# ML estimates for real and hypothetical materials (not simulated directly)

According to ML-DFT-r2SCAN, amorphous Mo65Ge35 oxide (remark: a learned potential made the glass) has a DC dielectric constant of 9.
At the ML-r²SCAN+rVV10 level, amorphous Fe95Si5 oxynitride with 50% N (remark: a learned potential made the glass) shows a modulus of elasticity in tension of 118 GPa.
According to ML-DFT-r2SCAN, a (11-3) slab of NiCoSe4 in P21/c has a γ_surf of 0.5 J m⁻².
According to ML-HSE06+SOC, Al0.6875Ga0.3125As0.3125P0.6875/AlP grown on Al0.75Ga0.25P(001) (remark: this method failed a lab check) has a VBO (Al0.6875Ga0.3125As0.3125P0.6875 relative to AlP) of 0.5 eV.
According to ML-r²SCAN+rVV10, TlAgTeBr6 in P312 has a predicted band gap of 1.8 eV.
According to an ML model of a dielectric-dependent hybrid+SOC, β-Al0.75In0.25GaO3/β-(Sc0.625Ga0.375)2O3 grown on β-In0.25Ga1.75O3(−201) (remark: this method failed a lab check) has a CBO (β-Sc1.25Ga0.75O3 relative to β-Al0.75In0.25GaO3) of 0.7 eV.
According to ML-DFT-r2SCAN, CuMgTm2Ga2O8 in Pm (T/K = 300) has a phonon thermal conductivity of the isotopically pure crystal of 5 W/mK.
At the ML-DFT-r2SCAN level, the (100) surface of NiMg2Ag in F-43m shows an electron work function of 3.8 eV.
At the ML-DFT-r2SCAN level, Na2Mg5Al4P8 in P1 shows a r2SCAN-calculated ε_inf of 6.8.
According to ML-DFT-HSE06, SrGa2PbSeS3 in P4/mmm has a predicted band gap of 0.9 eV.
According to ML-r²SCAN with HSE06 band edges, a vanadium dopant on a Cu site in ordered CuGaSe1.5S0.5 in C2 (at the allowed chemical potentials that minimize its formation energy) (remark: further charges may be stable) has a defect formation energy with EF halfway between the VBM and CBM of 1.5 eV.
According to ML-DFT-r2SCAN, the (Si_Ca + Ca_Si) defect complex in CaSiO3 in C2/c (charge: 0) has a close anti-site pair energy of 5.0 eV.
At the ML-DFT-r2SCAN level, a (110) slab of ThIr3 in Pm-3m shows a γ_surf of 2.0 J m⁻².
According to ML-r²SCAN+rVV10, P4/nmm LaSF(001) on R3c BiAlO3(11-20) (remark: this method failed a lab check) has a work of separation of 1.4 J m⁻².
At the ML-r²SCAN with HSE06 band edges level, the V2Ga5–BAs(001) interface (remark: this method failed a lab check) shows an electron barrier height of 1.3 eV.
According to ML-DFT-r2SCAN, Co90Ta10 metallic glass (remark: a learned potential made the glass) has an energy of formation ΔEf of 0.1 eV atom⁻¹.